Estimates, from a fitted model

# ML-estimated band gap [electron volts]; ML-estimated bulk modulus [GPa]; ML-estimated static dielectric constant
In0.82AgSn0.18O2: 2.83, 130, 12
Sr2Mg0.1Ni0.9WO6: 3.18, 150, 17
tetragonal SrSbO2I (I4/mmm): 3.22, 40, 12
Tc0.8Re1.2O5F4: 3.08, 17, 5.8
Li3.56Cr1.44TeO6: 2.63, 75, 10
Rb2Sn2S5: 2.41, 19, 10
I2Pb0.9Sn0.1: 2.31, 16, 23
Ca5Y12.6Bi1.4O26: 4.31, 130, 21
In4B6O15: 4.79, 150, 9
Lu0.3Yb0.7VO4: 3.68, 140, 12
trigonal Zn2CaSe3 (P-3m1): 2.77, 50, 12
NaHo5S8: 2.55, 75, 17
KLa0.6Sm0.4GeSe4: 2.23, 24, 12
orthorhombic Eu0.6Ba1.4ZnAs2 (Ibam): 0.79, 43, 19
tetragonal Sn0.92Zr0.08O2 (P4_2/mnm): 3.98, 210, 14
Na0.95K0.05IO3: 4.39, 32, 7.1
MnBrO: 2.28, 30, 7.8
SrGd2O1.6S2.4: 3.55, 80, 16
GaBi4S8: 1.25, 44, 53
Cd2Ga2S5: 2.95, 53, 11
Sb0.24Bi0.76SeI (Pnma): 1.35, 23, 46
Sn0.1Cd0.9Se: 1.78, 49, 12
B4Ce0.85La3O12Yb0.15: 3.86, 120, 13
LiCuTe: 1.85, 46, 13
CsYbZn0.75Hg0.25S3: 2.59, 34, 11
CdCuSe3: 1.05, 58, 18
K2Ga3TlSe6: 2.05, 23, 11
F4InNa: 7.42, 63, 7.5
Ba0.8Sr0.2Dy2Te4 (Pnma): 1.36, 41, 15
CsSbO3: 4.10, 48, 9
Y3ScO6: 5.75, 160, 13
KTi1.96Nb0.04F7: 5.70, 57, 7.9